# Neural-network predictions for materials that may not exist (not first-principles results)

compound	symmetry	case	functional	remark	result
amorphous (SiO2)0.734(Al2O3)0.196(La2O3)0.07	-	-	ML-r2SCAN meta-GGA	a learned potential made the glass	formation energy -3.1 eV/atom
Ni2PtZn	I-4m2	-	ML-r2SCAN meta-GGA	-	estimated band gap 0.0 eV
ZrFe4Rh	F-43m	(110) surface plane	ML-r2SCAN meta-GGA	-	adsorption energy of H by r2SCAN -0.8 eV
La2CuGaSe5	Cmc2_1	substitutional N impurity at the Se site	ML-DD-RSH-CAM	further charges may be stable	transition level above valence band (0/-1) 0.9 eV
Sc2ZnIn2	Amm2	-	ML-r2SCAN meta-GGA	-	estimated band gap 0.0 eV
Ca2SiO4	Pnma	-	ML-r2SCAN, quasi-harmonic to first order	-	mean linear thermal expansion at 300 K by r2SCAN 8 10⁻⁶/K
Mo3BeB5	R32	-	ML-r2SCAN meta-GGA	-	formation energy -0.4 eV/atom
orthorhombic WP2(021) deposited on hexagonal Ru(0001), lattice match 3	-	-	ML-r2SCAN+rVV10	this method failed a lab check	work of separation 3.9 J/m²
GaAl2As3	Cc	substitutional Mg impurity at the Ga site	ML-DD-RSH-CAM	further charges may be stable	transition level above valence band (0/-1) 0.0 eV
Co2NbZn	Fm-3m	(111) surface plane	ML-r2SCAN meta-GGA	-	work function 4.4 eV
Mg4ZnTe5	I-4	-	ML-DD-RSH-CAM with spin-orbit coupling	-	estimated band gap 3.4 eV
Rb2NaTeSe2Br	Amm2	(010) surface plane	ML-r2SCAN+rVV10	-	ionization energy 4.0 eV
Li(110) on a CoSi(110) substrate	-	-	ML-r2SCAN+rVV10	this method failed a lab check	work of separation 2.3 J/m²
Cd3In2Se6	R3	-	ML-r2SCAN+rVV10	without LO-TO splitting	highest zone-center phonon frequency 224 cm-1
interface of β-In0.25Al0.75LuO3 with β-AlGaO3, pseudomorphic on β-AlIn0.5Ga0.5O3(−201)	-	-	an ML model of a dielectric-dependent hybrid+SOC	this method failed a lab check	electron barrier from the first layer into the second -0.6 eV
LuAl2BO6	Pnma	(010) surface plane	ML-r2SCAN meta-GGA	-	ionization energy 6.5 eV